Estimated by a model fitted to DFT

ML-HSE06 predicts that La occupying one Hf site with the Be-on-Hf substitution as its nearest neighbour in monoclinic HfO2 (remark: shallow levels aren't counted) has a ε(+2/+1) − E_V of 0.16 eV.